ZnAsSe4 [C2/m, no. 12] by ML-r²SCAN+rVV10 -> elastic constant (C66) 13.0 GPa
V8BiSb16Te2C12 [Cmmm, no. 65] by ML-r2SCAN -> elastic constant (C66) 49.3 GPa
BaSrAsF [P4/nmm] by ML-r2SCAN -> elastic constant (C66) 22.2 GPa
Pu2Al3Ga6Co3Rh4 [Cmcm, no. 63] by ML-r2SCAN -> elastic constant (C66) 72.4 GPa
Sr2Al4ZnIn2F24 [P-1] by ML-r2SCAN -> elastic constant (C66) 35.2 GPa
Ca2ScTaO6 [C2/m] by ML-r2SCAN -> elastic constant (C66) 75.9 GPa
Sc3CoN3 [C2/m] by ML-r2SCAN -> elastic constant (C66) 129.7 GPa
Ba2RuO3 [Immm] by ML-r2SCAN -> elastic constant (C66) 34.1 GPa